Surrogate-model predictions

At the ML-estimated r²SCAN+rVV10 level, the Pnma SrCO₃(101)/Fm-3m KF(100) interface shows a work of separation of 0.52 J/m². According to ML-estimated r²SCAN+rVV10, P63/mmc Zn(0001) on R-3c Cr2O3(01-12) (remark: this method failed a lab check: work of separation) has a work of separation of 1.1 J/m². According to ML-estimated r²SCAN+rVV10, the I-42d ZnSnSb₂(110)/F-43m TiPtSn(110) interface has a work of separation of 2.23 J/m². According to ML-estimated r²SCAN+rVV10, I4/m Ti5Te4(110) on P4/mmm BaNb7O9(001) has a work of separation of 0.54 J/m². At the ML-estimated r²SCAN+rVV10 level, the interface between Y(0001) and La₂SiO₅(−101) (X1 oxyorthosilicate structure) (remark: this method failed a lab check: a work of adhesion's change between two substrates) shows a work of separation of 1.49 J/m². According to ML-estimated r²SCAN+rVV10, Pm-3m CoGa(110) on P4/mmm FePt(001) has a work of separation of 4.15 J/m². According to ML-estimated r²SCAN+rVV10, the P-3m1 Co₂AlSi₂(11-20)/P-6m2 WC(10-10) interface has a work of separation of 3.85 J/m². At the ML-estimated r²SCAN+rVV10 level, the Fm-3m VN(100)/Fd-3m NdPt₂(100) interface shows a work of separation of 2.05 J/m². According to ML-estimated r²SCAN+rVV10, the Fm-3m Pt(100)/Pm-3m YAg(100) interface has a work of separation of 5.34 J/m². At the ML-estimated r²SCAN+rVV10 level, the Im-3m V(110)/P4₂/mmc PtS(101) interface (remark: this method failed a lab check: work of separation) shows a work of separation of 4.02 J/m². At the ML-estimated r²SCAN+rVV10 level, the Pm-3m HoTl(110)/Fd-3m LuRh₂(111) interface shows a work of separation of 3.36 J/m². According to ML-estimated r²SCAN+rVV10, the I-42d CuInSe₂(101)/P4₂/mnm TiO₂(101) interface has a work of separation of 0.42 J/m².